- In0.75Ga0.25As0.5Sb0.5/Hg0.125Mg0.875S0.375Se0.625 on InAs(001): ML-HSE06 + SOC (remark: this method failed a lab check) VBM of In0.75Ga0.25As0.5Sb0.5 relative to Hg0.125Mg0.875S0.375Se0.625 1.82 eV
- InxGa1−xAs (x = 0.0625)/InAs, strained to InP (001): ML-HSE06 + SOC (remark: this method failed a lab check) VBM of In0.0625Ga0.9375As relative to InAs 0.00 eV
- Al0.125Ga0.875As0.625Sb0.375/In0.3125Al0.6875As0.875P0.125, strained to InP (001): ML-HSE06 + SOC (remark: this method failed a lab check) VBM of Al0.125Ga0.875As0.625Sb0.375 relative to In0.3125Al0.6875As0.875P0.125 0.64 eV
- Al0.4375Ga0.5625As0.6875P0.3125/InAs1−xPx (x = 0.75), strained to GaP (110): ML-HSE06 + SOC (remark: this method failed a lab check) VBM of Al0.4375Ga0.5625As0.6875P0.3125 relative to InAs0.25P0.75 -0.39 eV
- GaAs0.125P0.875/GaAs0.75P0.25 on GaAs(001): ML-HSE06 + SOC (remark: this method failed a lab check) VBM of GaAs0.125P0.875 relative to GaAs0.75P0.25 -0.16 eV
- In0.125Al0.8125Ga0.0625As0.1875P0.8125/In0.5625Ga0.4375P on GaP(001): ML-HSE06 + SOC (remark: this method failed a lab check) VBM of In0.125Al0.8125Ga0.0625As0.1875P0.8125 relative to In0.5625Ga0.4375P -0.45 eV
- HgxZn1−xS (x = 0.3125)/GaAs, strained to GaAs (110): ML-HSE06 + SOC (remark: this method failed a lab check) VBM of Hg0.3125Zn0.6875S relative to GaAs -1.11 eV
- In0.25Ga0.75As0.75Sb0.25/Cd0.5Mg0.5S on GaAs(001): ML-HSE06 + SOC (remark: this method failed a lab check) VBM of In0.25Ga0.75As0.75Sb0.25 relative to Cd0.5Mg0.5S 2.32 eV
- Ge1−xSnx (x = 0.03125)/Si1−xGex (x = 0.125), strained to Si0.71875Ge0.28125 (001): ML-HSE06 + SOC (remark: this method failed a lab check) VBM of Ge0.96875Sn0.03125 relative to Si0.875Ge0.125 0.92 eV
- In0.25Al0.75As0.375Sb0.625/GaP1−xSbx (x = 0.625), strained to InAs (001): ML-HSE06 + SOC (remark: this method failed a lab check) VBM of In0.25Al0.75As0.375Sb0.625 relative to GaP0.375Sb0.625 -0.39 eV
- InAs/Hg0.4375Cd0.5Mg0.0625Se, strained to GaSb (001): ML-HSE06 + SOC (remark: this method failed a lab check) VBM of InAs relative to Hg0.4375Cd0.5Mg0.0625Se 0.48 eV
- AlxGa1−xAs (x = 0.1875)/In0.4375Ga0.5625As0.9375P0.0625, strained to AlP (110): ML-HSE06 + SOC (remark: this method failed a lab check) VBM of Al0.1875Ga0.8125As relative to In0.4375Ga0.5625As0.9375P0.0625 -0.28 eV
- InxGa1−xSb (x = 0.0625)/In0.6875Al0.0625Ga0.25As, strained to InAs (001): ML-HSE06 + SOC (remark: this method failed a lab check) VBM of In0.0625Ga0.9375Sb relative to In0.6875Al0.0625Ga0.25As 0.57 eV
- In0.6875Ga0.3125As0.4375Sb0.5625/InxAl1−xAs (x = 0.25), strained to GaAs (001): ML-HSE06 + SOC (remark: this method failed a lab check) VBM of In0.6875Ga0.3125As0.4375Sb0.5625 relative to In0.25Al0.75As 1.27 eV
- MgxZn1−xO (x = 0.1875)/AlN, strained to GaN (10−10): ML-HSE06 + SOC (remark: this method failed a lab check) VBM of Mg0.1875Zn0.8125O relative to AlN 0.52 eV
- AlAs/Si0.78125Ge0.21875 on GaAs(110): ML-HSE06 + SOC (remark: this method failed a lab check) VBM of AlAs relative to Si0.78125Ge0.21875 -0.65 eV